Machine-learning estimates (not calculations)

When GaZr(0001) (space group #166) is calculated with an ML model of the study of adsorption in HSE06 (starting from r²SCAN's structures), the Ead of H using HSE06 is -0.8 eV. When TlPdMg(110) (space group #11) is calculated with ML-BEEF-vdW, on RPBE's structures, the energy of adsorption Ead of hydrogen at the BEEF-vdW level is -0.1 eV. We ran an ML model of the study of adsorption in HSE06+D4 (starting from r²SCAN's structures) on TiN(100) (space group #225) and found that its HSE06-D4 Ead of H is 0.2 eV. We ran ML-r2SCAN on the (010) surface of Co5Be (space group Cmmm) and found that its adsorption energy E_ads of F at the r2SCAN level is -1.0 eV. We ran an ML model of the study of adsorption in HSE06+D4 (starting from r²SCAN+rVV10's structures) on the (100) surface of Cu2FeSc (space group Pmn21) and found that its HSE06-D4 Ead of Cl is -2.6 eV. When Pt8TcCr6Al7(01-12) (space group #166) is calculated with ML-r2SCAN, the adsorption energy of NH3 calculated with the r²SCAN functional is -1.2 eV. We ran an ML model of the study of adsorption in HSE06+D4 (starting from r²SCAN's structures) on the (010) surface of Rb4Ir4Rh4Ge3SnAs4 (space group C2) and found that its CH3 adsorption energy (HSE06+D4) is 0.8 eV. We ran ML-RPBE on the (421) surface of Hf2MnZn (space group P4/mmm) and found that its RPBE-calculated sulfur adsorption energy ΔE_S* is -3.1 eV. When the (102) surface of U2OsC2 (space group I4/mmm) is calculated with ML-r2SCAN, the adsorption energy E_ads of H at the r2SCAN level is -0.8 eV. We ran ML-RPBE on ordered Mg0.75Cd0.25Se(210) (space group #215) and found that its RPBE-calculated carbon adsorption energy ΔE_C* is 4.5 eV. When Nb3OS3(10-11) (space group #148) is calculated with ML-RPBE, the RPBE Ead(OH) is -0.7 eV. When Sn8ON7(100) (space group #225) is calculated with ML-BEEF-vdW, on RPBE's structures, the energy of adsorption Ead of hydrogen at the BEEF-vdW level is -0.5 eV. When α-Co2SiO4(100) is calculated with ML-RPBE, the RPBE-calculated oxygen adsorption energy ΔE_O* is 2.1 eV. We ran an ML model of the study of adsorption in HSE06+D4 (starting from r²SCAN's structures) on the (100) surface of LaCu3O6 (space group C2/c) and found that its OH adsorption energy (HSE06+D4) is 1.7 eV. We ran an ML model of the study of adsorption in HSE06 (starting from r²SCAN's structures) on Ni3MgLa2P4(112) (space group #115) and found that its Ead of H using HSE06 is -0.5 eV. When ordered YAl1.5Ga0.5(111) (space group #25) is calculated with an ML model of the study of adsorption in HSE06+D4 (starting from r²SCAN's structures), the HSE06-D4 Ead of Cl is -2.3 eV. We ran an ML model of the study of adsorption in HSE06+D4 (starting from r²SCAN's structures) on AlGaNb(010) (space group #63) and found that its CO adsorption energy (HSE06+D4) is -1.7 eV. We ran ML-RPBE on Cs5GeAs3(100) (space group #62) and found that its RPBE-calculated oxygen adsorption energy ΔE_O* is 0.0 eV. We ran ML-RPBE on GaZn2Pt3(311) (space group #65) and found that its RPBE-calculated hydrogen adsorption energy ΔE_H* is -0.2 eV. When Au2Ru2V3(101) (space group #139) is calculated with ML-RPBE, the RPBE Ead(CO) is -1.7 eV. We ran ML-r2SCAN on In2Ta5Sb(001) (space group #140) and found that its adsorption energy E_ads of S at the r2SCAN level is -3.6 eV. When Hg4Sn5Au8RhMg9(100) (space group #119) is calculated with ML-RPBE, the RPBE-calculated nitrogen adsorption energy ΔE_N* is 0.8 eV. When ZnZr2O(150) (space group #63) is calculated with ML-RPBE, the RPBE-calculated oxygen adsorption energy ΔE_O* is -2.3 eV. When NiTe2(0001) (space group #164) is calculated with ML-RPBE, the RPBE Ead(OH) is 1.1 eV. We ran an ML model of the study of adsorption in HSE06+D4 (starting from r²SCAN's structures) on BiTi(0001) (space group #194) and found that its CO adsorption energy (HSE06+D4) is -2.6 eV. We ran an ML model of the study of adsorption in HSE06+D4 (starting from r²SCAN's structures) on NiAcSbO(102) (space group #129) and found that its HSE06-D4 Ead of F is -1.7 eV. We ran ML-RPBE on Pt3IrCu8(100) (space group #200) and found that its RPBE Ead(CH3) is 0.7 eV. When PtSbSe(111) (space group #198) is calculated with ML-RPBE, the RPBE-calculated nitrogen adsorption energy ΔE_N* is 1.7 eV. We ran ML-r2SCAN on the (10-17) surface of Zn2Zr6N5 (space group R-3m) and found that its adsorption energy E_ads of F at the r2SCAN level is -2.6 eV. When Ga2Ag3Pt(131) (space group #36) is calculated with an ML model of the study of adsorption in HSE06+D4 (starting from r²SCAN's structures), the OH adsorption energy (HSE06+D4) is -0.2 eV. When Pt3Cu(111) (space group #221) is calculated with ML-RPBE, the RPBE Ead(OH) is 0.7 eV. When the (10-110) surface of RbMnCl3 (space group R-3m) is calculated with an ML model of the study of adsorption in HSE06 (starting from r²SCAN's structures), the HSE06 adsorption energy of CO is -0.1 eV.